Estimated by a model fitted to DFT

Q: What does ML-r2SCAN+rVV10 give for hexagonal Ru(0001) on top of monoclinic Al2Ge2O7(110) (remark: this method failed a lab check: work of separation)?
A: The W_sep is 1.16 J m-2.

Task: estimate the ML-r2SCAN+rVV10 result for Pnma CaZrO3(100) on Cmc21 BaMgF4(010).
Answer: W_sep 1.07 J m-2

Q: What does ML-r2SCAN+rVV10 give for Ba(110)/Ti-ended CaTiO3(010) (remark: this method failed a lab check: a work of adhesion's change between two substrates)?
A: The W_sep is 1.59 J m-2.

Q: What does ML-r2SCAN+rVV10 give for hexagonal PtSb(10-10) on top of yellow TlI(001) (remark: this method failed a lab check: work of separation)?
A: The W_sep is 0.37 J m-2.

Task: estimate the ML-r2SCAN+rVV10 result for Fe(110)/ZnGa2O4(001) (remark: this method failed a lab check: a work of adhesion's change between two substrates).
Answer: W_sep 1.7 J m-2

Q: What does ML-r2SCAN+rVV10 give for face-centered cubic Au(110) on top of tetragonal Mo2B(001)?
A: The W_sep is 3.56 J m-2.

Task: estimate the ML-r2SCAN+rVV10 result for P6422 TaSi2(10-10) on I41/amd WB(001).
Answer: W_sep 3.51 J m-2

Task: estimate the ML-r2SCAN+rVV10 result for fcc Cu(100) on top of SnSe(100) (Pnma) (remark: this method failed a lab check: work of separation).
Answer: W_sep 1.2 J m-2

Q: What does ML-r2SCAN+rVV10 give for hexagonal NbN(10-12) on top of tetragonal TiAlN2(001) [rock salt (100)]?
A: The W_sep is 3.68 J m-2.

Task: estimate the ML-r2SCAN+rVV10 result for Sc(0001)/ThO2(110) (remark: this method failed a lab check: a work of adhesion's change between two substrates).
Answer: W_sep 1.69 J m-2

Q: What does ML-r2SCAN+rVV10 give for Al(001)/Al-ended LiAlO2(101) (remark: this method failed a lab check: a work of adhesion's change between two substrates)?
A: The W_sep is 1.3 J m-2.

Q: What does ML-r2SCAN+rVV10 give for orthorhombic PdSi(111) on top of hexagonal LaZn5(10-10)?
A: The W_sep is 2.93 J m-2.